Estimated by a model fitted to DFT

surrogate HSE06 gives the F_As-V_As pair in cubic BAs (F-43m) a binding energy (positive if they attract) (between neutral defects) of 1.33 eV. ML-predicted HSE06 predicts that an O interstitial beside Ti substituting for Ge in germanium has a binding energy (positive if they attract) (Ti_Ge(0) + O_i(0) → Ti_Ge–O_i(0)) of 0.57 eV. ML-predicted HSE06 gives F on the O site next to interstitial K in α-Al2O3 (R-3c) a complex binding energy, F_O(+1) + K_i(+1) → F_O–K_i(+2) of -0.34 eV. estimated HSE06 gives a nearest-neighbor pair of the N vacancy and In on the Ga site in hexagonal GaN a binding energy (positive if they attract) (between neutral defects) of 0.75 eV. surrogate HSE06 gives the Sr_Hf-Mn_i complex in monoclinic HfO2 a binding energy when E_F lies at the host's own trapped hole's level of -0.19 eV. ML-HSE06 gives the S_O-Zr_Y pair in cubic Y2O3 (Ia-3) a binding energy (positive if they attract) (S_O(0) + Zr_Y(0) → S_O–Zr_Y(0)) of 0.57 eV. surrogate HSE06 predicts that Au on C's site next to O on Si's site in 4H-SiC (P63mc) has a binding energy of the pair in charge state +1 of 3.02 eV. ML-predicted HSE06 gives Ga on Ge's site next to Ta on Ge's site in rutile GeO2 (P42/mnm) a binding energy of the pair in charge state 0 of 0.5 eV.